Estimated by a model fitted to DFT

1. CoGa₃(100)/LaP(100) interface: estimated r2SCAN+rVV10 (remark: this method failed a lab check: work of separation) ideal work of separation 1.66 J m⁻²
2. Pm-3m TbZn(100) on P-31m CdAs2O6(10-10): estimated r2SCAN+rVV10 (remark: this method failed a lab check: work of separation) ideal work of separation 5.45 J m⁻²
3. PdSe(001)/monoclinic Al₂O₃(100) interface: estimated r2SCAN+rVV10 ideal work of separation 0.45 J m⁻²
4. NbRh₃(111)/CuRhO₂(10-14) interface: estimated r2SCAN+rVV10 (remark: this method failed a lab check: work of separation) ideal work of separation 3.09 J m⁻²
5. V₃S(110)/GaAs(110) interface: estimated r2SCAN+rVV10 (remark: this method failed a lab check: work of separation) ideal work of separation 1.66 J m⁻²
6. Immm LiC(101) on Pnma SrZnO2(001): estimated r2SCAN+rVV10 ideal work of separation 1.18 J m⁻²
7. Pm-3m BaMoO3(111) on P63/mmc GaSe(0001): estimated r2SCAN+rVV10 (remark: this method failed a lab check: work of separation) ideal work of separation 0.81 J m⁻²
8. P63/mmc Co(10-10) on Pbcn V2C(010): estimated r2SCAN+rVV10 ideal work of separation 4.53 J m⁻²
9. P-6m2 WC(10-11) on Fm-3m Ag(100): estimated r2SCAN+rVV10 ideal work of separation 2.7 J m⁻²
10. Ti₂AlN(0001)/ZrSiSe(001) interface: estimated r2SCAN+rVV10 ideal work of separation 2.69 J m⁻²
11. interface between La(001) and BeO(10−10): estimated r2SCAN+rVV10 (remark: this method failed a lab check: a work of adhesion's change between two substrates) ideal work of separation 0.66 J m⁻²
12. Hf₂Si(211)/1T'-MoTe₂(001) interface: estimated r2SCAN+rVV10 ideal work of separation 1.28 J m⁻²